Estimates for ideal, clean interfaces

With surrogate r2SCAN+rVV10, we obtain for ScB₁₂ (111) with a hexagonal Co (0001) overlayer an ideal work of separation (W_sep) of 5.71 J m⁻².
Calculations on Pm-3m PaIr3(111) on Pm-3m BaZrO3(100) with surrogate r2SCAN+rVV10 (remark: this method failed a lab check: work of separation) yield an ideal work of separation (W_sep) of 1.93 J m⁻².
Calculations on Pt (110) with an YPt₂ (110) overlayer with surrogate r2SCAN+rVV10 yield an ideal work of separation (W_sep) of 4.61 J m⁻².
With surrogate r2SCAN+rVV10, we obtain for Dy (0001) with a LiGa (111) overlayer an ideal work of separation (W_sep) of 1.68 J m⁻².
With surrogate r2SCAN+rVV10, we obtain for AlP (110) with a CaTiO₃ (010) overlayer an ideal work of separation (W_sep) of 0.88 J m⁻².
With surrogate r2SCAN+rVV10, we obtain for NdGa₂ (0001) with a ScGe (001) overlayer an ideal work of separation (W_sep) of 2.11 J m⁻².
Calculations on I-42d CuBS2(101) on Ia-3 Lu2O3(110) with surrogate r2SCAN+rVV10 yield an ideal work of separation (W_sep) of 1.32 J m⁻².
Calculations on MgNb₂O₆ (010) with a HgCdO₂ (111̄) overlayer with surrogate r2SCAN+rVV10 yield an ideal work of separation (W_sep) of 1.12 J m⁻².